Estimates for ideal, clean interfaces

Calculations on TiRe(100) grown on Ni3Si(100) with ML-estimated r²SCAN+rVV10 yield a separation work of 5.3 J m-2. With ML-estimated r²SCAN+rVV10, we obtain for ZrGe(110) grown on GaAs(110) (remark: this method failed a lab check: work of separation) a separation work of 1.5 J m-2. Calculations on NiSi2(110) grown on Na2S(110) with ML-estimated r²SCAN+rVV10 (remark: this method failed a lab check: work of separation) yield a separation work of 0.6 J m-2. With ML-estimated r²SCAN+rVV10, we obtain for TaN(10-11) [P-6m2] grown on YCo5(10-10) a separation work of 4.7 J m-2. Calculations on CuAu(101) grown on AgInO2(01-12) with ML-estimated r²SCAN+rVV10 (remark: this method failed a lab check: work of separation) yield a separation work of 1.3 J m-2. With ML-estimated r²SCAN+rVV10, we obtain for tetragonal PbTiO3(100) grown on SrCl2(110) a separation work of 0.9 J m-2. Calculations on K2PtCl4(001) grown on rhombohedral Ga2O3(10-11) with ML-estimated r²SCAN+rVV10 yield a separation work of 0.4 J m-2. With ML-estimated r²SCAN+rVV10, we obtain for P42/mnm IrO2(110) on Fm-3m Al(110) a separation work of 3.6 J m-2. With ML-estimated r²SCAN+rVV10, we obtain for P6/mmm SrPd5(0001) on Pm-3m TmTl(111) a separation work of 4 J m-2. Calculations on GaAs(100) grown on Cu3TaSe4(100) with ML-estimated r²SCAN+rVV10 yield a separation work of 0.9 J m-2. With ML-estimated r²SCAN+rVV10, we obtain for PtSi(100) grown on W2C(010) a separation work of 4.1 J m-2. With ML-estimated r²SCAN+rVV10, we obtain for Li(110) bonded to LaScO3(010) (remark: this method failed a lab check: a work of adhesion's change between two substrates) an ideal work of separation (W_sep) of 1.9 J m-2. Calculations on I4/mmm Ba4Sb2O(101) on Fddd Sc2S3(001) with ML-estimated r²SCAN+rVV10 yield a separation work of 0.9 J m-2. Calculations on Sm2O2S(0001) grown on monoclinic BiVO4(110) with ML-estimated r²SCAN+rVV10 yield a separation work of 0.9 J m-2. Calculations on Ti6O(0001) grown on tetragonal MoO2(101) with ML-estimated r²SCAN+rVV10 yield a separation work of 5.1 J m-2. With ML-estimated r²SCAN+rVV10, we obtain for PtF4(110) grown on Ag2BaGeS4(100) a separation work of 1.1 J m-2. With ML-estimated r²SCAN+rVV10, we obtain for MgSiN2(010) grown on Rb2TeCl6(100) a separation work of 0.3 J m-2. Calculations on P6/mmm YCu5(0001) on P63/mmc MgMoN2(0001) with ML-estimated r²SCAN+rVV10 (remark: this method failed a lab check: work of separation) yield a separation work of 2.1 J m-2. Calculations on HfIr3(110) grown on MgF2(101) with ML-estimated r²SCAN+rVV10 (remark: this method failed a lab check: work of separation) yield a separation work of 1.1 J m-2. With ML-estimated r²SCAN+rVV10, we obtain for MgAu(110) grown on Ag3Sn(021) a separation work of 1.6 J m-2. Calculations on Ta3B2(111) grown on Tb(10-11) with ML-estimated r²SCAN+rVV10 yield a separation work of 3.7 J m-2. Calculations on TiC(100) grown on AlSb(100) with ML-estimated r²SCAN+rVV10 (remark: this method failed a lab check: work of separation) yield a separation work of 1.3 J m-2. With ML-estimated r²SCAN+rVV10, we obtain for LiZnP(110) grown on RuSb2(110) a separation work of 0.7 J m-2. With ML-estimated r²SCAN+rVV10, we obtain for Pm-3m TiRu(100) on Pa-3 PtAs2(100) (remark: this method failed a lab check: work of separation) a separation work of 3.5 J m-2. Calculations on Mg(10-11) grown on ScSe(100) with ML-estimated r²SCAN+rVV10 yield a separation work of 0.8 J m-2. With ML-estimated r²SCAN+rVV10, we obtain for Cr2O3(0001) grown on PbS(111) a separation work of 1 J m-2. Calculations on Ta(110) bonded to BaF2(111) with ML-estimated r²SCAN+rVV10 (remark: this method failed a lab check: a work of adhesion's change between two substrates) yield an ideal work of separation (W_sep) of 0.8 J m-2. With ML-estimated r²SCAN+rVV10, we obtain for ZnF2(100) grown on rhombohedral BaTiO3(11-20) a separation work of 1.8 J m-2. Calculations on Ti(0001) bonded to O-terminated PdCoO2(0001) with ML-estimated r²SCAN+rVV10 (remark: this method has passed no lab check, and failed one on pairs that react) yield an ideal work of separation (W_sep) of 6.9 J m-2. Calculations on Tm(10-10) grown on MgS(100) with ML-estimated r²SCAN+rVV10 (remark: this method failed a lab check: work of separation) yield a separation work of 1.3 J m-2. With ML-estimated r²SCAN+rVV10, we obtain for Fm-3m VN(100) on P4/nmm LaCuOS(001) (remark: this method failed a lab check: work of separation) a separation work of 1.4 J m-2. With ML-estimated r²SCAN+rVV10, we obtain for Li(110) bonded to Y2Si2O7(110) (remark: this method failed a lab check: a work of adhesion's change between two substrates) an ideal work of separation (W_sep) of 1.2 J m-2.